Estimates from a network trained on simulations for possibly hypothetical materials (not simulated directly).

| formula | space group | functional | ε∞ |
|---|---|---|---|
| NaB₃H₈ (sodium octahydridotriborate) | No. 31 | ML-hybrid DFT (HSE06) | 2.58 |
| Nd₆O₇Se₂ | No. 164 | ML-r2SCAN and HSE06 | 4.82 |
| PrHfBO₅ | No. 144 | ML-DFT (r2SCAN) | 3.93 |
| SrCaY₂Ga₂O₈ | No. 8 | ML-DFT (r2SCAN) | 3.66 |